Estimates only: a machine-learned model predicted what each named method would give, and no value below is a calculation or measurement. Some random noise has been added.

For the Ge(Y)–Bi(O) center in cubic yttrium oxide (Ia-3), the binding energy of the complex (positive means attraction) for neutral pair from neutral constituents at the ML-HSE06 level of theory is 4.7 eV.
Evaluating the relaxed separation work (lower of the values for leaving the impurity on the film or on the substrate) for an overlayer of lanthanum (001) on lanthanum oxide (0001) with 1.00 ML of B at the buried interface (remark: not checked against measurements) with ML-r2SCAN gives 0.9 J m⁻².
For the segregation energy per atom (most stable interface position minus a position inside the semiconductor) for the amorphous gallium oxide/silicon (001) interface with the Sn_Si substitutional defect (remark: an idealized interface; a learned potential made the glass), the ML-r2SCAN value is 0.24 eV.
We consider cobalt aluminide (110) deposited over H at 6.0 atoms per nm² on rutile-structured titanium dioxide (101) (remark: this method failed a lab check: a work of adhesion's change between two substrates), for which the ML-r2SCAN+rVV10 work of separation (relaxed separated slabs minus the joined interface, per unit area, with the impurity on its preferred side) is 1.2 J m⁻².
Note on bismuth (0001) bonded to baddeleyite-structured zirconia (001) with B at a dose of 1.0e15 cm^-2 in between (remark: this method failed a lab check: a work of adhesion's change between two substrates): relaxed work of separation with ML-r2SCAN+rVV10 is 0.2 J m⁻².
In the case of the palladium (111)/α-cristobalite-structured silica (101) stack with a sheet density of 1.1e15 O atoms per cm² between the layers (remark: not checked against measurements), the relaxed separation work from ML-r2SCAN is about 0.16 J m⁻².
Question: For a Cl–Mo defect pair (Cl$_{\mathrm{O}}$–Mo$_{\mathrm{N}}$) in sinoite (disilicon dinitride oxide), what is the pair binding energy (positive means attraction) for neutral pair from neutral constituents in ML-HSE06? Answer: 3.7 eV.
We consider diamond-cubic Ge (Fd-3m) containing S at an interstitial site attached to a cluster of one P substituted next to a vacancy (remark: all defects neutral), for which the ML-HSE06 incremental interstitial binding energy is 3.3 eV.
The short answer is that the ML-r2SCAN best-site segregation energy for an interstitial Nb atom at the plane of contact between pentatitanium trisilicide and germanium (001) (remark: an idealized interface) is -2.61 eV.
For the association energy for neutral defects (positive means attraction) of Na$_{\mathrm{Zn}}$-F$_{\mathrm{i}}$ in TeZn, ML-HSE06 yields 0.66 eV.
ML-HSE06 | the germanium–oxygen complex (Ge$_{Ti}$–O$_{i}$) in antiferrodistortive SrTiO$_{3}$ | pairing energy (neutral defects, positive if bound) | 0.1 eV
The ML-HSE06 value of the binding energy (neutral pair from neutral constituents, isolated defects minus complex) for Fe on Ge's site next to interstitial Mn in zinc-blende SiGe (F-43m, an ordered alloy) is about 1.9 eV.
The ML-HSE06 prediction for the pairing energy (energy released on pairing) for neutral defects of an Ag–Sb defect pair (Ag_Sc–Sb_Sc) in C-type Sc₂O₃ is about 5.3 eV.
